triclinic Cd13H13N5O (space group P-1) was studied in ML-HSE, where its predicted band gap equals 1.03 eV.